Surrogate-model predictions

Task: estimate the ML-estimated r2SCAN result for diffusion of Al-site As via Al vacancies in rhombohedral Al2O3 (space group #167) (corundum, 1- charge state).
Answer: migration barrier 2.54 eV

Task: estimate the ML-predicted r2SCAN result for B migration by the interstitial mechanism in Si (space group Fd-3m) (diamond-cubic, charge +3).
Answer: migration barrier 0.35 eV

Task: estimate the ML-HSE06 result for Na_i–Y_Zr in monoclinic ZrO2 (space group #14).
Answer: pair binding energy (neutral pair from neutral constituents, energy cost of separating the pair) 4.93 eV

Task: estimate the surrogate HSE06 result for Zr_Al–O_N in AlN.
Answer: pair binding energy (O_N[−1] + Zr_Al[−1] -> (O_N–Zr_Al)[−2], energy cost of separating the pair) 1.5 eV

Q: What does surrogate HSE06 give for Si on As's site next to interstitial N in zinc-blende GaAs (space group F-43m) (remark: shallow levels aren't counted)?
A: The E(−1/0) - E_VBM is 0.94 eV.

Q: What does ML-estimated HSE06 give for W_Hf–Hf_O in monoclinic HfO2 (remark: shallow levels aren't counted)?
A: The E_CBM - E(+3/+4) is 2.91 eV.

Task: estimate the ML-estimated HSE06 result for B on C's site next to Ca on C's site in 4H-SiC (space group P63mc) (remark: shallow levels aren't counted).
Answer: E(+2/+3) - E_VBM 0.13 eV

Q: What does estimated HSE06 give for F_S–Be_Mo in 2H-MoS2 (space group #194)?
A: The pair binding energy (Be_Mo[−2] + F_S[0] -> (Be_Mo–F_S)[−2], energy cost of separating the pair) is 1.71 eV.

Q: What does estimated HSE06 give for O_S–Ca_W in 2H-WS2 (space group #194)?
A: The pair binding energy (EF at the CBM, energy cost of separating the pair) is 0.8 eV.

Q: What does ML-HSE06 give for Sc_Ga–B_Ga in beta-Ga2O3 (space group #12)?
A: The pair binding energy (B_Ga[0] + Sc_Ga[0] -> (B_Ga–Sc_Ga)[0], energy cost of separating the pair) is 0.18 eV.

Q: What does estimated HSE06 give for W_Ge–Cu_Ge in α-quartz GeO2 (space group #152) (remark: shallow levels aren't counted)?
A: The E(−2/−1) - E_VBM is 4.65 eV.

Q: What does surrogate HSE06 give for Zn_Sn–S_O in rutile SnO2 (space group #136)?
A: The pair binding energy (EF at midgap, energy cost of separating the pair) is 3.05 eV.

Task: estimate the surrogate r2SCAN result for Co_i migration in orthorhombic YF3 (space group #62) (orthorhombic, 1+ charge state).
Answer: migration barrier 1.27 eV

Q: What does ML-estimated HSE06 give for N_i–Ta_Ga in GaN?
A: The pair binding energy (EF at midgap, energy cost of separating the pair) is 0.8 eV.

Q: What does ML-predicted HSE06 give for H_i–V_O in alpha-quartz SiO2 (space group #154) (remark: shallow levels aren't counted)?
A: The E_CBM - E(−1/0) is 2.2 eV.

Q: What does ML-HSE06 give for Si_O–Be_Si in tetragonal ZrSiO4 (space group #141) (remark: shallow levels aren't counted)?
A: The E(−2/0) - E_VBM is 4.36 eV.

Q: What does estimated HSE06 give for Br on P's site next to Cd on Ga's site in zinc-blende GaP (space group F-43m)?
A: The pair binding energy (neutral pair from neutral constituents, energy cost of separating the pair) is 2.36 eV.

Q: What does estimated r2SCAN give for Te migration by the interstitial mechanism in HfSiO4 (space group I41/amd) (zircon-type, charge 0)?
A: The migration barrier is 0.36 eV.

Q: What does estimated HSE06 give for N_i–N_As in AlAs (remark: shallow levels aren't counted)?
A: The E(−1/0) - E_VBM is 0.76 eV.

Q: What does ML-HSE06 give for Co_i–Al_W in 2H-WSe2?
A: The pair binding energy (neutral pair from neutral constituents, energy cost of separating the pair) is 1.89 eV.

Task: estimate the ML-HSE06 result for O_i–P_N in h-BN.
Answer: pair binding energy (EF at midgap, energy cost of separating the pair) 2.06 eV

Q: What does estimated HSE06 give for Zr_Zn–Cl_Te in ZnTe?
A: The pair binding energy (Cl_Te[+1] + Zr_Zn[+2] -> (Cl_Te–Zr_Zn)[+3], energy cost of separating the pair) is -0.47 eV.

Q: What does ML-predicted HSE06 give for Al on Hf's site next to As on Hf's site in HfZrO4 (space group Pc) (an ordered alloy) (remark: shallow levels aren't counted)?
A: The E(−4/−2) - E_VBM is 4.88 eV.

Task: estimate the ML-predicted HSE06 result for Ni_In–Mn_In in InP.
Answer: pair binding energy (Mn_In[+1] + Ni_In[0] -> (Mn_In–Ni_In)[+1], energy cost of separating the pair) 0.19 eV

Q: What does estimated HSE06 give for Ti_i–Cu_i in tetragonal TiSrO3 (remark: shallow levels aren't counted)?
A: The E_CBM - E(+4/+5) is 0.54 eV.

Task: estimate the ML-estimated HSE06 result for Cl on O's site next to Zn on Ti's site in rutile TiO2 (space group P42/mnm).
Answer: pair binding energy (Cl_O[+1] + Zn_Ti[−2] -> (Cl_O–Zn_Ti)[−1], energy cost of separating the pair) 0.58 eV

Task: estimate the ML-estimated HSE06 result for a vanadium-for-Si substitution adjacent to a N-for-Ge substitution in zinc-blende Si0.5Ge0.5 (space group #216) (ordered alloy structure).
Answer: pair binding energy (N_Ge[−1] + vanadium_Si[−1] -> (N_Ge–vanadium_Si)[−2], energy cost of separating the pair) 0.81 eV

Task: estimate the estimated HSE06 result for Cu migration by the vacancy mechanism in BAs (space group F-43m) (zinc-blende, on B's site, paired with a vacancy of B, charge -2).
Answer: migration barrier 3.51 eV

Q: What does ML-predicted r2SCAN give for diffusion of As-site F via As vacancies in tetragonal ordered In0.5Ga0.5As (space group #115) (ordered zinc-blende, 3+ charge state)?
A: The migration barrier is 2.13 eV.

Task: estimate the ML-estimated HSE06 result for Mg on Zn's site next to interstitial vanadium (V, which isn't a vacancy) in wurtzite ZnO (space group P63mc) (remark: shallow levels aren't counted).
Answer: E(+1/+2) - E_VBM 1.93 eV

Task: estimate the ML-estimated HSE06 result for F_Ge–C_Ge in Ge.
Answer: pair binding energy (C_Ge[0] + F_Ge[−1] -> (C_Ge–F_Ge)[−1], energy cost of separating the pair) 0.9 eV

Q: What does ML-estimated HSE06 give for V_Y–Ba_Y in cubic Y2O3?
A: The pair binding energy (Ba_Y[−1] + V_Y[−2] -> (Ba_Y–V_Y)[−3], energy cost of separating the pair) is 0.22 eV.